Estimated by a model fitted to DFT

NdPt₂ (111) [Fd3̄m]/W₅Si₃ (101) [I4/mcm] interface by surrogate r2SCAN+rVV10 => work of separation 3.91 J/m²
film of Ni (111) on SiO₂ (111) (α-cristobalite type) by surrogate r2SCAN+rVV10 (remark: this method failed a lab check: a work of adhesion's change between two substrates) => work of separation 0.97 J/m²
Sr(111) on ScN(001) (rock salt structure) by surrogate r2SCAN+rVV10 (remark: this method failed its lab check) => work of separation 0.68 J/m²
Fm-3m Co2MnGe(111) on R-3m LiPb(11-20) by surrogate r2SCAN+rVV10 => work of separation 2.41 J/m²
In (001) [I4/mmm]/Zr₂Si (211) [I4/mcm] interface by surrogate r2SCAN+rVV10 => work of separation 2.15 J/m²
DyH₂ (111) [Fm3̄m]/6H SiC (0001)B interface by surrogate r2SCAN+rVV10 (remark: this method failed a lab check: work of separation) => work of separation 3.32 J/m²
AlTi₄N₃ (0001) [P6₃/mmc]/YPt₂ (111) [Fd3̄m] interface by surrogate r2SCAN+rVV10 => work of separation 4.77 J/m²
I4/mmm TiAl3(101) on P6/mmm HfB2(0001) by surrogate r2SCAN+rVV10 => work of separation 4.39 J/m²